Surrogate-model predictions

| Crystal | Method | Remark | Work of separation [J m⁻²] |
|---|---|---|---|
| CuZn(110) on Mo-ended MoB2(0001) (rhombohedral MoB2 structure) | ML-r2SCAN+rVV10 | this method has passed no lab check, and failed one on pairs that react | 3.91 |
| Tl(0001) deposited on graphite-type C(0001) | ML-r2SCAN+rVV10 | this method failed its lab check | 0.41 |
| Fm-3m HoN(100) on Cmcm CaSO4(010) | ML-r2SCAN+rVV10 | - | 0.65 |
| Pmmn TaNi3(100) on I4/mcm Ta2Ni(110) | ML-r2SCAN+rVV10 | - | 5.78 |
| B2 PrCd(111)/trigonal Ta2C(0001) interface | ML-r2SCAN+rVV10 | - | 2.96 |
| anti-K2NiF4-type Ca4P2O(001)/cubic CaS(100) interface | ML-r2SCAN+rVV10 | - | 0.54 |
| hexagonal Hf(0001)/CrB-type TaB(001) interface | ML-r2SCAN+rVV10 | - | 4.88 |
| orthorhombic NiSi(001)/orthorhombic Ti6Ge5(010) interface | ML-r2SCAN+rVV10 | - | 3.07 |
| B2 TbZn(110)/zircon TbVO4(110) interface | ML-r2SCAN+rVV10 | this method failed a lab check: work of separation | 1.69 |
| tetragonal ZrH2(101)/tetragonal Nb5Si3(101) interface | ML-r2SCAN+rVV10 | - | 2.62 |
| TiSi2(001) (Cmcm)/orthorhombic IrGe(001) interface | ML-r2SCAN+rVV10 | - | 2.81 |
| monoclinic TaAs2(10-1)/hexagonal TaSi2(10-10) interface | ML-r2SCAN+rVV10 | - | 2.05 |